Machine-learning estimates, not calculations

Compound; Functional; Remark; Ideal work of separation [J m⁻²]
P2_1 Te2O5 (10-1) with a P6_3/mmc Nb4AlC3 (0001) overlayer; ML-predicted r²SCAN+rVV10; this method failed a lab check: work of separation; 4.41
Fm-3m CoSi2 (110) with a Fd-3m LuRh2 (110) overlayer; ML-predicted r²SCAN+rVV10; -; 4.19
Pm-3m Ti3InN (111) with a Fd-3m LiGa (111) overlayer; ML-predicted r²SCAN+rVV10; -; 1.92
Cmmm CdUO4(010) on F-43m AgI(110); ML-predicted r²SCAN+rVV10; -; 0.42
P6_3/mmc C (0001) with a P4_2/mnm RuO2 (110) overlayer; ML-predicted r²SCAN+rVV10; -; 0.41
P6_422 TaSi2 (10-10) with a Pm-3m NdCd (111) overlayer; ML-predicted r²SCAN+rVV10; -; 2.95
Cu3Au(111) on MgSiN2(100) (β-NaFeO2 structure); ML-predicted r²SCAN+rVV10; this method failed its lab check; 1.72
Fm-3m LiF (100) with a Pm-3m SrTl (100) overlayer; ML-predicted r²SCAN+rVV10; this method failed a lab check: work of separation; 0.45
P6_3/mmc Sc2O2S (0001) with a R-3m Bi4Se3 (0001) overlayer; ML-predicted r²SCAN+rVV10; this method failed a lab check: work of separation; 0.29
P6/mmm YB2 (10-11) with an I4/mcm Hf2Si (211) overlayer; ML-predicted r²SCAN+rVV10; -; 2.73
R-3m BaTiF6 (10-10) with a P6_3/mmc Ti (0001) overlayer; ML-predicted r²SCAN+rVV10; this method failed a lab check: work of separation; 1.15
R-3c ScBO3 (10-14) with a Fm-3m PmPo (100) overlayer; ML-predicted r²SCAN+rVV10; this method failed a lab check: work of separation; 0.75